Output of a DFT surrogate for real and hypothetical materials:

ZnCuAs in Cmmm, neutral Cu vacancy, Cu-rich by ML-r²SCAN → formation energy 0.0 eV
Er15Co20Ni13 in F-43m, neutral Ni vacancy, Ni-rich by ML-r²SCAN → formation energy 0.3 eV
Ca2C in Fm-3m, V_Ca[0], Ca-rich by ML-r²SCAN → formation energy 1.9 eV
PbBiCu4FeS6 in Pmc2_1, V_S[0], S-rich by ML-r²SCAN → formation energy 2.0 eV